Estimates, from a fitted model

Table. ML-estimated volume per atom [Å³ per atom].
CaAl2Cu2O6 11.7
Co0.6Fe0.4B2F8 11.9
C2/c NaNi3As4H8NO16 10.6
Ba3MgNb2S9 24
P2/c K4Mn2P2O7F6 14.5
DyLi2Sb3Sr2 28
KDyW2O8 13.2
P6_3/mcm Gd3MnBi5 28
AlZnH5C5Br6N 19.6
ErBaTe2BrO6 18.4
RbNa8Al3As6 25
AlC12S5 18.0
CaSnF4 15.2
AlSe 24
FeBr2F5 17.7
HfZrRh2Bi2 21